Machine-learning estimates, not calculations

| formula | space group | system | functional | remark | result |
|---|---|---|---|---|---|
| beta-Ga2O3 | C2/m | K atom at an interstitial site beside Ca replacing a Ga atom | surrogate HSE06 | - | binding energy at E_F = the host's own trapped hole's level 0.13 eV |
| wurtzite ZnO | - | Cl_O-Zr_Zn complex | ML-estimated HSE06 | - | binding energy at E_F = mid-gap -1.27 eV |
| β-Si3N4 | - | vacancy on the N sublattice with substitutional Li on the Si site as its nearest neighbour | surrogate HSE06 | shallow levels aren't counted | ε(+2/+1) − E_V 0.7 eV |
| 4H-SiC | - | Mg on the Si site paired with a Si vacancy carrying total charge +2 | estimated r2SCAN | - | diffusion barrier 4.95 eV |
| A-La2O3 | - | interstitial Be next to interstitial Li | ML-predicted HSE06 | - | binding energy (positive if they attract) (Be_i(0) + Li_i(+1) → Be_i–Li_i(+1)) 0.2 eV |
| rhombohedral LaAlO3 | R-3c | Sc on Al's site next to Si on Al's site | estimated HSE06 | - | binding energy (positive if they attract) (Sc_Al(+1) + Si_Al(+1) → Sc_Al–Si_Al(+2)) 0.02 eV |
| rutile TiO2 | - | Sc on Ti's site next to a vacancy of O | ML-estimated HSE06 | shallow levels aren't counted | position of the +2/+1 level above the VBM 0.31 eV |
| α-Al2O3 | R-3c | complex of La in place of one Al atom and a Cu_i interstitial | estimated HSE06 | shallow levels aren't counted | +1/-1 level below the conduction band minimum 1.1 eV |
| zinc-blende AlAs | - | diffusing Sn interstitials in charge state 0 | ML-estimated r2SCAN | - | rate-limiting migration barrier 1.01 eV |
| zinc-blende InP | F-43m | P on In's site next to interstitial K | surrogate HSE06 | shallow levels aren't counted | energy of the +3/+2 transition above the valence band top 0.53 eV |
| h-BN | P63/mmc | one In atom in place of a host B atom with Al on the B sublattice as its nearest neighbour | surrogate HSE06 | - | binding energy (positive if they attract) (Al_B(-1) + In_B(-1) → Al_B–In_B(-2)) 0.82 eV |
| diamond | - | substitutional Sn on the C site in the first coordination shell of the Fe interstitial | estimated HSE06 | - | binding energy (positive if they attract) (Sn_C(0) + Fe_i(0) → Sn_C–Fe_i(0)) 0.44 eV |
| GaN | P63mc | Mo migration by the interstitial mechanism, wurtzite, charge +1 | ML-r2SCAN | - | migration enthalpy 1.44 eV |
| zinc-blende GaAs | - | C_As-Ga_As pair | ML-predicted HSE06 | - | neutral binding energy 0.67 eV |
| wurtzite AlN | - | interstitial Ru with charge 0 | estimated HSE06 | - | diffusion barrier 1.42 eV |
| ZnTe | F-43m | interstitial boron diffusion, zinc-blende, charge 0 | estimated HSE06 | - | energy barrier for diffusion (excluding formation) 0.84 eV |
| m-ZrO2 | - | niobium replacing a zirconium atom paired with phosphorus on the zirconium site | ML-HSE06 | - | energy released by the reaction Nb_Zr(0) + P_Zr(-1) → Nb_Zr–P_Zr(-1) 0.19 eV |
| cuprite Cu2O | Pn-3m | interstitial vanadium diffusion, +5 charge state | surrogate r2SCAN | - | migration barrier 1.02 eV |
| GaP | - | -1 state of the Br interstitial, zinc-blende | ML-r2SCAN | - | migration barrier 0.89 eV |
| α-quartz SiO2 | - | As_O-Mg_Si complex | ML-estimated HSE06 | shallow levels aren't counted | E(-2/-3) − E_VBM 6.12 eV |
| TaN | - | Lu_Ta + V_Ta complex, WC-type | estimated r2SCAN | - | energy barrier for diffusion (excluding formation) 4.23 eV |
| litharge-type SnO | - | interstitial F with the Cd_Sn substitutional defect as its nearest neighbour | ML-predicted HSE06 | - | binding energy of the +1 complex 0.23 eV |
| polar orthorhombic HfO2 | - | Se at a site normally held by O with Zr on the Hf sublattice as its nearest neighbour | ML-HSE06 | - | charge-conserving binding energy for Se_O(+6) + Zr_Hf(0) → Se_O–Zr_Hf(+6) 0.07 eV |
| crystalline InGaZnO4, with Ga and Zn ordered in rows | - | O on the Ga sublattice as a nearest neighbour of the Sb-on-Ga substitution | surrogate HSE06 | - | charge-conserving binding energy for O_Ga(-1) + Sb_Ga(+2) → O_Ga–Sb_Ga(+1) 1.34 eV |
| bixbyite In2O3 | - | complex of N at an O site and a Nb_In substitution | ML-estimated HSE06 | - | neutral binding energy 2.02 eV |
| Ge | - | Sb_int^-1, diamond-cubic | surrogate HSE06 | - | migration enthalpy 0.91 eV |
| zinc-blende SiGe | F-43m | Sb_Ge-Be_i pair, an ordered alloy | ML-predicted HSE06 | - | binding energy (positive if they attract) (Fermi level at mid-gap) 0.25 eV |
| HfSiO4 | I41/amd | migration of interstitial tantalum, zircon-type, charge 0 | ML-HSE06 | - | migration enthalpy 0.73 eV |
| quartz-type GeO2 | - | interstitial C, q = 0 | surrogate r2SCAN | - | activation energy for migration 2.17 eV |
| CaF2 | Fm-3m | nearest-neighbour configuration of Li occupying one Ca site and a single Co interstitial | ML-estimated HSE06 | shallow levels aren't counted | thermodynamic +2/+1 level above the valence band 1.77 eV |
| bulk 2H-WS2 | - | nearest-neighbour pair of the Co interstitial and interstitial Li | ML-HSE06 | - | charge-neutral pair binding energy 0.08 eV |
| Rh | Fm-3m | Ag migration by the vacancy mechanism, fcc, on Rh's site, paired with a vacancy of Rh | ML-r2SCAN | - | diffusion barrier 1.82 eV |